## Sr2CuUO6 [Amm2]
ML-r2SCAN meta-GGA results
static k value: 15

## MnPt [P4/mmm], (001) surface
ML-r2SCAN meta-GGA results
surface energy per unit area: 2.3 J/m2

## NiSi2(111)/GeSe monolayer
ML-r2SCAN+rVV10 results
unrelaxed work of separation W_sep: 1.1 J/m2

## As2Po2Te [R-3m], (11-20) surface
ML-r2SCAN+rVV10 results
WF: 4.6 eV

## monolayer ZrS3 on TaS2
ML-r2SCAN+rVV10 with HSE06 band edges results
remark: this method failed a lab check
n-type barrier height: 1.4 eV

## Ba3BiN [Pm-3m]
ML-r2SCAN meta-GGA results
electronic part of the relative permittivity at the r²SCAN level: 10

## CaIn2Fe2 [I4/mmm], (105) facet
ML-r2SCAN+rVV10 results
surface energy per unit area: 1.1 J/m2

## crystalline HfAlC2 on amorphous ZrO2
ML-r2SCAN meta-GGA results
remark: a learned potential made the glass
unrelaxed work of separation: 3.7 J/m2

## glassy Hf–Ge–O–N (29.9 at.% Hf, 6.6 at.% Ge, 44.4 at.% O and 19 at.% N)
ML-r2SCAN meta-GGA results
remark: a learned potential made the glass
static dielectric constant ε0: 20

## AsTeN [I212121]
an ML model of an optimally tuned hybrid with spin-orbit coupling results
estimated band gap: 1.0 eV

## LaSe/SiGe(110)
ML-r2SCAN meta-GGA results
interfacial energy per unit area (γ_int): 0.8 J/m2

## LuTaO4(010) grown on PrSF(001)
ML-r2SCAN+rVV10 with HSE06 band edges results
remark: 4f levels left out
VBM of LuTaO4 relative to PrSF: -2.2 eV

## ZnFe2O4(100) grown on Si(110), coincidence cell 2
ML-r2SCAN+rVV10 with HSE06 band edges results
VBM of ZnFe2O4 relative to Si: -1.6 eV

## ordered BeGeAs0.5P1.5 [C2], (110) facet
ML-r2SCAN meta-GGA results
valence band maximum below the vacuum level: 5.3 eV

## Ti4GaC2 [R-3m]
ML-r2SCAN meta-GGA results
compression modulus: 152 GPa

## PbSc3Te6 [R-3], (01-18) facet
ML-r2SCAN meta-GGA results
WF: 5.2 eV

## Cs8Ag5Cu3Te8 [P-4m2]
ML-HSE06+D3 results
estimated band gap: 1.5 eV

## SrY2O4 [Pnma]
ML-r2SCAN0 results
remark: without LO-TO splitting
highest-frequency Γ mode without LO–TO splitting: 641 cm^-1

## K7SrThInCl14 [I41/a]
ML-r2SCAN+rVV10 results
average electron effective mass: 16 m_e

## Ta3B4/Si(111), with interfacial P
ML-r2SCAN with HSE06 band edges results
remark: this method failed a lab check
n-type barrier height: 0.4 eV

## YMnPt11 [P-3m1]
ML-r2SCAN meta-GGA results
shear modulus μ: 65 GPa

## Dy5O4(TeO3)2Cl3 [C2/m]
ML-HSE06 hybrid DFT results
high-frequency relative permittivity: 3.7

## Sn3Te4Se2S18 [P21/c], (10-2) facet, from the bulk band edges
ML-HSE06 hybrid DFT results
valence band maximum below the vacuum level: 6.3 eV

## glassy Sc–Al–Y–O–N (24.2 at.% Sc, 11.9 at.% Al, 6.4 at.% Y, 44.8 at.% O and 12.6 at.% N)
ML-r2SCAN meta-GGA results
remark: a learned potential made the glass
estimated energy gap including band tails: 3.1 eV

## Ba8CaTiNb4O21 [P-1]
ML-G0W0 with spin-orbit coupling results
estimated band gap: 4.7 eV

## glassy Si–Al–Mg–O (26.6 at.% Si, 7 at.% Al, 1.4 at.% Mg and 65 at.% O)
ML-r2SCAN with HSE06's shift results
remark: a learned potential made the glass; this method failed a lab check
estimated Tauc-plot optical bandgap: 6.8 eV

## amorphous Si58Al42 oxynitride with 35% N
ML-r2SCAN+rVV10 results
remark: a learned potential made the glass
elastic modulus (E): 155 GPa

## TiBiO [P-1]
ML-DFT (PBEsol) results
formation energy per atom: -1.8 eV per atom

## SiMo2O8 [P213]
ML-HSE06 hybrid DFT results
estimated band gap: 4.8 eV

## Ra2Cd(HAsO4)2(H2AsO4)2 [P21/c]
ML-r2SCAN meta-GGA results
effective hole mass: 14 m_e

## Mg2Te2O7 [Cm]
ML-HSE06, on the structure from r2SCANh results
high-frequency dielectric constant (HSE06): 3.3

## CaZn2Ti2O7 [Imm2], for T = 300 K
ML-r2SCAN meta-GGA results
isotope-pure lattice thermal conductivity (LTC): 6 W m-1 K-1